Estimates for ideal, clean interfaces

P-4m2 AlInAs2(100) [zincblende (110)] on P-4m2 AlGaAs2(112) [zincblende (110)] by ML-predicted r²SCAN+rVV10 => work of separation 1.88 J/m²
B2 YbIn (100)/chalcopyrite CuAlTe2 (103) interface by ML-predicted r²SCAN+rVV10 (remark: this method failed a lab check: work of separation) => work of separation 1.6 J/m²
hexagonal NbSi2 (10-10)/trigonal Ti2O (10-10) interface by ML-predicted r²SCAN+rVV10 => work of separation 5.1 J/m²
orthorhombic Hf3AlN (001)/hexagonal WS2 (0001) interface by ML-predicted r²SCAN+rVV10 (remark: this method failed a lab check: work of separation) => work of separation 1.31 J/m²
tetragonal TiH2 (101)/trigonal Ta2C (10-10) interface by ML-predicted r²SCAN+rVV10 => work of separation 4.68 J/m²
Fd-3m YPt2(111) on I4/mmm Sr2ZnN2(001) by ML-predicted r²SCAN+rVV10 (remark: this method failed a lab check: work of separation) => work of separation 1.48 J/m²
hexagonal NiSb (10-11)/cubic LaSe (100) interface by ML-predicted r²SCAN+rVV10 => work of separation 1.87 J/m²
monoclinic Pt3Si (11-1)/tetragonal TiGa3 (112) interface by ML-predicted r²SCAN+rVV10 => work of separation 3.39 J/m²
hexagonal Zr (10-10)/L12 ScRh3 (100) interface by ML-predicted r²SCAN+rVV10 => work of separation 5.65 J/m²
P63/mmc Ti2GaC(0001) on I-42d CuAlS2(103) by ML-predicted r²SCAN+rVV10 (remark: this method failed a lab check: work of separation) => work of separation 3.08 J/m²
α-Ti3AlC2 (0001)/hexagonal CaIn2P2 (0001) interface by ML-predicted r²SCAN+rVV10 (remark: this method failed a lab check: work of separation) => work of separation 2.82 J/m²
Pm-3m TbZn(110) on P63mc CdS(11-20) by ML-predicted r²SCAN+rVV10 (remark: this method failed a lab check: work of separation) => work of separation 1.7 J/m²
rhombohedral Bi (01-12)/trigonal HfTe2 (0001) interface by ML-predicted r²SCAN+rVV10 => work of separation 0.29 J/m²
Pm-3m YbPd(110) on I-42d CuAlSe2(110) by ML-predicted r²SCAN+rVV10 (remark: this method failed a lab check: work of separation) => work of separation 1.41 J/m²
hexagonal PtSb (10-10)/chalcopyrite MgGeP2 (110) interface by ML-predicted r²SCAN+rVV10 (remark: this method failed a lab check: work of separation) => work of separation 1.4 J/m²
P-3m1 Sb2Te(0001) on P-3m1 Ni2In3(01-11) by ML-predicted r²SCAN+rVV10 => work of separation 0.93 J/m²
tetragonal MoSi2 (101)/hexagonal La (0001) interface by ML-predicted r²SCAN+rVV10 => work of separation 3.16 J/m²
Im-3m Mo(100) on Pm-3n Nb3Sn(111) by ML-predicted r²SCAN+rVV10 => work of separation 4.71 J/m²
Sc (0001)/Na2O (110) interface by ML-predicted r²SCAN+rVV10 (remark: this method failed a lab check: a work of adhesion's change between two substrates) => work of separation 2.11 J/m²
MgCu2-type HfMo2 (111)/monoclinic ZnV2O6 (10-1) interface by ML-predicted r²SCAN+rVV10 (remark: this method failed a lab check: work of separation) => work of separation 3.72 J/m²
R-3m NaHF2(11-20) on Fm-3m CdF2(110) by ML-predicted r²SCAN+rVV10 => work of separation 0.83 J/m²
monoclinic CuAl (001)/monoclinic NdS2 (100) interface by ML-predicted r²SCAN+rVV10 (remark: this method failed a lab check: work of separation) => work of separation 1.42 J/m²
3C-Ag (111)/body-centered cubic K (110) interface by ML-predicted r²SCAN+rVV10 => work of separation 0.94 J/m²
cubic ScPd3 (110)/orthorhombic perovskite BaTiO3 (100) interface by ML-predicted r²SCAN+rVV10 (remark: this method failed a lab check: work of separation) => work of separation 2.09 J/m²